Surrogate-model predictions

P63/mmc Co(0001) on I4/mmm La2O2Te(103) / estimated r²SCAN+rVV10 (remark: this method failed a lab check: work of separation) / work per unit area to separate the interface into two free surfaces 1.39 J/m^2
Pnma Pt<sub>2</sub>Ge<sub>3</sub>(100)/P6<sub>3</sub>/mmc Tc(10-10) junction / estimated r²SCAN+rVV10 / work per unit area to separate the interface into two free surfaces 3.47 J/m^2
I4/mcm Nb<sub>5</sub>Si<sub>3</sub>(100)/Pnma Sr<sub>2</sub>Si(100) junction / estimated r²SCAN+rVV10 (remark: this method failed a lab check: work of separation) / work per unit area to separate the interface into two free surfaces 1.9 J/m^2
I4/mmm Pt<sub>2</sub>Si(100)/Fd-3m ZnRh<sub>2</sub>O<sub>4</sub>(100) junction / estimated r²SCAN+rVV10 (remark: this method failed a lab check: work of separation) / work per unit area to separate the interface into two free surfaces 2.15 J/m^2
AgMg(110)/OsO<sub>2</sub>(101) stack / estimated r²SCAN+rVV10 (remark: this method has passed no lab check, and failed one on pairs that react) / reversible work per unit area to separate the interface into two free surfaces 2.16 J/m^2
P6<sub>3</sub>/mmc Mg(10-10)/P6<sub>3</sub>/mcm Zr<sub>5</sub>Ge<sub>3</sub>(0001) junction / estimated r²SCAN+rVV10 / work per unit area to separate the interface into two free surfaces 1.86 J/m^2
Sn(100)/rutile-type TiO<sub>2</sub>(100) stack / estimated r²SCAN+rVV10 (remark: this method failed a lab check: a work of adhesion's change between two substrates) / reversible work per unit area to separate the interface into two free surfaces 0.48 J/m^2
Pnma SrCaGe(001)/P-3m1 MgI<sub>2</sub>(0001) junction / estimated r²SCAN+rVV10 / work per unit area to separate the interface into two free surfaces 0.28 J/m^2
Fd-3m MgAl<sub>2</sub>O<sub>4</sub>(100)/F-43m GaP(110) junction / estimated r²SCAN+rVV10 / work per unit area to separate the interface into two free surfaces 1.71 J/m^2
R-3 Mo<sub>3</sub>Te<sub>4</sub>(01-12)/F-43m LiAlGe(110) junction / estimated r²SCAN+rVV10 (remark: this method failed a lab check: work of separation) / work per unit area to separate the interface into two free surfaces 0.74 J/m^2
Pm-3m TbMg(111)/I4/mmm MoSi<sub>2</sub>(001) junction / estimated r²SCAN+rVV10 / work per unit area to separate the interface into two free surfaces 2.95 J/m^2
Fm-3m TiC(100)/P3<sub>1</sub>21 B<sub>2</sub>O<sub>3</sub>(01-11) junction / estimated r²SCAN+rVV10 (remark: this method failed a lab check: work of separation) / work per unit area to separate the interface into two free surfaces 0.42 J/m^2
I4/mcm Fe2B(001) on I222 Ag2BaSnS4(001) / estimated r²SCAN+rVV10 (remark: this method failed a lab check: work of separation) / work per unit area to separate the interface into two free surfaces 2.08 J/m^2
P6<sub>3</sub>/mmc MoS<sub>2</sub>(0001)/I4/mmm SnF<sub>4</sub>(001) junction / estimated r²SCAN+rVV10 / work per unit area to separate the interface into two free surfaces 0.2 J/m^2
Pm-3m YB<sub>6</sub>(111)/P-6m2 NbN(10-11) junction / estimated r²SCAN+rVV10 / work per unit area to separate the interface into two free surfaces 2.66 J/m^2
Au(111) on VN(110) (rock salt structure) / estimated r²SCAN+rVV10 (remark: this method has passed no lab check, and failed one on pairs that react) / reversible work per unit area to separate the interface into two free surfaces 2.08 J/m^2
R-3m RbNdO<sub>2</sub>(0001)/F-43m ZnS(111)A junction / estimated r²SCAN+rVV10 / work per unit area to separate the interface into two free surfaces 0.53 J/m^2
P6/mmm YCu<sub>5</sub>(10-10)/Pnma GeSe(100) junction / estimated r²SCAN+rVV10 (remark: this method failed a lab check: work of separation) / work per unit area to separate the interface into two free surfaces 1.7 J/m^2
Pmmn TaNi<sub>3</sub>(001)/P-42<sub>1</sub>c Pd<sub>4</sub>S(001) junction / estimated r²SCAN+rVV10 / work per unit area to separate the interface into two free surfaces 4.02 J/m^2
P4/mcc NbTe4(100) on Fddd RuAl2(111) / estimated r²SCAN+rVV10 (remark: this method failed a lab check: work of separation) / work per unit area to separate the interface into two free surfaces 1.18 J/m^2
P6<sub>3</sub>/m Ba<sub>4</sub>Ta<sub>2</sub>O<sub>9</sub>(0001)/R-3m KPrO<sub>2</sub>(0001) junction / estimated r²SCAN+rVV10 / work per unit area to separate the interface into two free surfaces 1.05 J/m^2
Cmcm CaAg(001)/Pnma SrHfO<sub>3</sub>(001) junction / estimated r²SCAN+rVV10 (remark: this method failed a lab check: work of separation) / work per unit area to separate the interface into two free surfaces 1.39 J/m^2
P-3m1 ZrS2(0001) on R-3m SrCN2(11-20) / estimated r²SCAN+rVV10 / work per unit area to separate the interface into two free surfaces 0.41 J/m^2
C2/m Nb<sub>6</sub>C<sub>5</sub>(11-1)/P6<sub>3</sub>/mmc Ti(0001) junction / estimated r²SCAN+rVV10 / work per unit area to separate the interface into two free surfaces 5.06 J/m^2
Sb(0001)/YB<sub>2</sub>(10−11) stack / estimated r²SCAN+rVV10 (remark: this method has passed no lab check, and failed one on pairs that react) / reversible work per unit area to separate the interface into two free surfaces 1.2 J/m^2
Ibam V6Si5(010) on I-42d CuBSe2(110) / estimated r²SCAN+rVV10 (remark: this method failed a lab check: work of separation) / work per unit area to separate the interface into two free surfaces 1.53 J/m^2
Fd-3m Bi<sub>2</sub>Ir<sub>2</sub>O<sub>7</sub>(111)/P-3m1 PtSe<sub>2</sub>(0001) junction / estimated r²SCAN+rVV10 / work per unit area to separate the interface into two free surfaces 1.22 J/m^2
Fm-3m PaN(100) on Pm-3m PrHg(110) / estimated r²SCAN+rVV10 / work per unit area to separate the interface into two free surfaces 1.6 J/m^2
Fm-3m Au(111)/C2/c GdNbO<sub>4</sub>(22-1) junction / estimated r²SCAN+rVV10 (remark: this method failed a lab check: work of separation) / work per unit area to separate the interface into two free surfaces 0.7 J/m^2
I4<sub>1</sub>/a BaWO<sub>4</sub>(112)/P6<sub>3</sub>/mmc MnTe(0001) junction / estimated r²SCAN+rVV10 / work per unit area to separate the interface into two free surfaces 0.63 J/m^2
Pm-3m SrHg(100)/Fm-3m KCl(100) junction / estimated r²SCAN+rVV10 (remark: this method failed a lab check: work of separation) / work per unit area to separate the interface into two free surfaces 0.21 J/m^2
P-62m Pt<sub>2</sub>Ge(10-11)/Pm-3m TiRu(100) junction / estimated r²SCAN+rVV10 / work per unit area to separate the interface into two free surfaces 4.85 J/m^2